Rough figures, taken from calculations and perturbed at random.

In the case of MoSTe on HfSe2 (remark: unreliable, as it has next to no gap; this method failed a lab check: barrier for holes), the ΔE$_v$ (HfSe$_2$ relative to MoSTe) from approximate r2SCAN+rVV10 with HSE06 band edges is about -0.99 eV.
The approximate r2SCAN data give the three-dimensional migration energy for the Ti–vacancy pair moving on the Ca sublattice in fluorite-type CaF$_2$ (net charge 0) as 1.31 eV.
Approximate r2SCAN three-dimensional migration energy for B$_\text{i}$ diffusion in Mo: about 1.73 eV.
For Fe migration by the interstitial mechanism in InGaAs2 (P-4m2, ordered zinc-blende, charge +2, unpaired electrons: 4) (remark: The search reached its limit of time before it had tried every likely hop, so a lower path is likelier than usual), the approximate r2SCAN upper limit of the migration energy for three-dimensional diffusion is about 0.82 eV.
Applied to HfSe$_2$/SnS bilayer, approximate r2SCAN+rVV10 with HSE06 band edges gives the ΔE$_c$ (HfSe$_2$ relative to SnS) as about -1.50 eV.
With exchange and correlation described by approximate HSE06 (VASP, unrelaxed, k points: 2), the ΔE$_{seg}$ (bulk reference) for P substituting for Si in atomic layer 1 of the interface between amorphous Ni$_{0.50}$Si$_{0.50}$ and Si (site 3, coordinated by 2 Ni and 2 Si, sample 2) is about -0.6 eV.
